Machine-learning estimates, not calculations

{"compound": "Si", "space_group": "Fd-3m", "system": "Mn migration by the interstitial mechanism, diamond-cubic, charge +2", "method": "ML-estimated DFT (r2SCAN)", "migration barrier [eV]": 0.76}
{"compound": "ordered Hf0.5Zr0.5O2", "space_group": "No. 7", "system": "Na in an interstitial position adjacent to an O-site vacancy, ordered alloy phase", "method": "ML-estimated hybrid DFT (HSE06)", "remark": "shallow levels aren't counted", "transition level above valence band (-1/-2) [eV]": 5.49}
{"compound": "monoclinic hafnia", "system": "substitutional Sr impurity at the Hf site adjacent to a substitutional Al impurity at the Hf site", "method": "surrogate hybrid DFT (HSE06)", "binding energy (positive if they attract) (Fermi level at mid-gap) [eV]": 0.22}
{"compound": "α-aluminum oxide", "space_group": "No. 167", "system": "substitutional La impurity at the Al site adjacent to a substitutional As impurity at the O site", "method": "estimated hybrid DFT (HSE06)", "binding energy (positive if they attract) (As_O(+3) + La_Al(0) → As_O–La_Al(+3)) [eV]": 1.77}
{"compound": "fcc elemental silver", "system": "vacancy-assisted diffusion of substitutional Ta on Ag sites", "method": "ML-estimated DFT (r2SCAN)", "migration barrier [eV]": 0.69}
{"compound": "3C-SiC", "space_group": "F-43m", "system": "F on C's site next to Li on Si's site", "method": "ML-estimated hybrid DFT (HSE06)", "remark": "shallow levels aren't counted", "transition level above valence band (+1/0) [eV]": 1.31}
{"compound": "alpha-quartz germania", "space_group": "No. 152", "system": "Li in an interstitial position adjacent to a substitutional Mo impurity at the Ge site", "method": "ML-hybrid DFT (HSE06)", "binding energy (positive if they attract) (Mo_Ge(+1) + Li_i(+1) → Mo_Ge–Li_i(+2)) [eV]": -0.52}
{"compound": "wurtzite GaN", "space_group": "P63mc", "system": "P on Ga's site next to Sn on Ga's site", "method": "estimated hybrid DFT (HSE06)", "binding energy (positive if they attract) (P_Ga(0) + Sn_Ga(+1) → P_Ga–Sn_Ga(+1)) [eV]": 0.45}
{"compound": "bixbyite scandia", "system": "F interstitial migration, q = -1", "method": "ML-estimated DFT (r2SCAN)", "migration barrier [eV]": 1.6}
{"compound": "monoclinic zirconium dioxide", "system": "antisite Zr on the O sublattice adjacent to a substitutional La impurity at the Zr site", "method": "estimated hybrid DFT (HSE06)", "remark": "shallow levels aren't counted", "transition level above valence band (+1/0) [eV]": 3.78}
{"compound": "diamond-cubic germanium", "system": "vacancy-assisted diffusion of substitutional Sn on Ge sites, q = +1", "method": "ML-predicted DFT (r2SCAN)", "migration barrier [eV]": 1.15}
{"compound": "orthorhombic yttrium trifluoride", "system": "N interstitial migration, q = -1", "method": "ML-DFT (r2SCAN)", "migration barrier [eV]": 0.8}
{"compound": "beta-silicon nitride", "system": "H in an interstitial position adjacent to a substitutional Sn impurity at the Si site", "method": "estimated hybrid DFT (HSE06)", "binding energy (positive if they attract) (between neutral defects) [eV]": 0.37}
{"compound": "alpha-quartz silicon dioxide", "system": "substitutional S impurity at the O site adjacent to a substitutional F impurity at the O site", "method": "ML-estimated hybrid DFT (HSE06)", "binding energy (positive if they attract) (F_O(+1) + S_O(0) → F_O–S_O(+1)) [eV]": 0.59}
{"compound": "tetragonal stannous oxide", "system": "Ge interstitial migration, q = +2", "method": "ML-predicted DFT (r2SCAN)", "migration barrier [eV]": 0.99}
{"compound": "B1 magnesia", "system": "substitutional Sn impurity at the Mg site adjacent to a substitutional C impurity at the O site", "method": "estimated hybrid DFT (HSE06)", "remark": "shallow levels aren't counted", "transition level above valence band (+6/+4) [eV]": 0.76}